Within ML-r²SCAN, GaAcO2Se (P21/m, monoclinic) is found to have a mean electron effective mass of 0.35 electron masses.
The (0001) surface of Pd3S8 (R-3) was studied in ML-RPBE, where its adsorption energy of H by RPBE equals -0.07 eV.
BaLa2Se4 (Pnma) (at 300 K) was studied in ML-r²SCAN+rVV10, where its isotopically pure lattice thermal conductivity equals 1.48 W/(m K).
Al13Os4 (C2/m, monoclinic) was studied in ML-r²SCAN, where its plasma frequency equals 2.44 eV.
Within ML-r²SCAN, InCa6Mg8CuTe16 (I-42m, tetragonal) is found to have a bulk modulus of 35.1 GPa.
Within ML-r²SCAN+rVV10, Sn2ZnMgCu4S8 (P-42m, tetragonal) is found to have a shear modulus of 28.4 GPa.
Within ML-r²SCAN+rVV10 with HSE06 band edges, Be(0001) on MoO3(100) (molybdite structure) is found to have an electron barrier of 0.40 eV.
Within ML-r²SCAN, ZnZrMg14 (P-6m2, hexagonal) is found to have a bulk modulus of 43.5 GPa.
The (001) surface of TiCoZn2 (I4/mmm) was studied in ML-r²SCAN, where its work function equals 4.13 eV.
largely disordered LuPt deposited on HfO2 was studied in ML-r²SCAN (remark: a learned potential made the glass; this method failed a lab check), where its effective work function equals 3.52 eV.
WMg2SrN4 (Pbca, orthorhombic) was studied in ML-r²SCAN (remark: without LO-TO splitting), where its highest zone-center phonon frequency equals 961 cm⁻¹.
NiCu16Ca7Ge15 (P-43m, cubic) was studied in ML-r²SCAN (remark: without LO-TO splitting), where its highest zone-center phonon frequency equals 255 cm⁻¹.
the Ta2Se/GeS monolayer junction was studied in ML-r²SCAN+rVV10 with HSE06 band edges (remark: this method failed a lab check), where its electron barrier equals 0.81 eV.
O vacancy in BeAlCrO4 (P4122) (in the growth that favours it most) was studied in ML-r²SCAN with HSE06 band edges (remark: further charges may be stable), where its formation energy with Fermi level in mid gap equals 2.37 eV.
monolayer α-In2Se3 (tetrahedral In down) on TaN(100) was studied in ML-r²SCAN+rVV10, where its unrelaxed work of separation equals 2.85 J/m².
Within ML-r²SCAN+rVV10, Sc2CAg2 (P-3m1, trigonal) is found to have a formation energy of -0.41 eV per atom.
amorphous Al88Sc12 oxide was studied in an ML model of a learned potential, where its density equals 3.05 g/cm³.
Within ML-r²SCAN with HSE06 band edges, a WN/AlN(0001) Schottky junction (remark: this method failed a lab check) is found to have an electron barrier of 2.41 eV.
Cu(111) on NaTaO3(120) (orthorhombic perovskite structure) was studied in ML-r²SCAN+rVV10 with HSE06 band edges, where its electron barrier equals 0.17 eV.
melt-quenched amorphous Co0.47Zr0.31Ti0.13Fe0.09 was studied in ML-r²SCAN (remark: a learned potential made the glass), where its density equals 7.40 g/cm³.
Within ML-r²SCAN+U on a learned potential's paths, O vacancy diffusion in Ir2CuO5 (P2/m, monoclinic) (path: the easiest) is found to have a migration barrier of 1.98 eV.
A Si_Ga center in GaInTeSe (R3m, rhombohedral) was studied in ML-HSE06 (remark: further charges may be stable), where its transition level above valence band (+1/0) equals 1.05 eV.
Within ML-r²SCAN, W7Pt3Ir35Cu4 (P4/mmm, tetragonal) is found to have a bulk modulus of 334 GPa.
Within ML-r²SCAN+rVV10, monolayer TiS3 on In(101) is found to have a unrelaxed work of separation of 0.51 J/m².
Within ML-RPBE, the (01-18) surface of Ta12Hf12In7C12 (R3m) is found to have an adsorption energy of CO by RPBE of -2.32 eV.
Within ML-r²SCAN, the (10-1) surface of Ca2In2Ga (C2/m) is found to have a work function of 3.26 eV.
Within an ML model of a learned potential, amorphous Te80La11Mg9 oxynitride with 11% N is found to have a density of 4.80 g/cm³.
Within ML-r²SCAN, the (10-11) surface of Hf4CoC5 (R-3m) is found to have a surface energy of 2.68 J/m².
Within ML-r²SCAN, a neutral Ir vacancy in RuIr (P4/mmm) (Ir-rich) is found to have a formation energy of 2.48 eV.
A (011)-oriented surface of SnPt2Cs (Pmmn, orthorhombic) was studied in ML-r²SCAN, where its surface energy equals 0.50 J/m².
Within ML-HSE06, a (010)-oriented surface of Ti2RuCa4O10 (Cmce, orthorhombic) (from the bulk band edges) is found to have an ionization potential of 4.52 eV.
glassy Sr0.63K0.37O0.815 was studied in ML-r²SCAN with HSE06's shift (remark: a learned potential made the glass; this method failed a lab check), where its estimated Tauc gap equals 3.18 eV.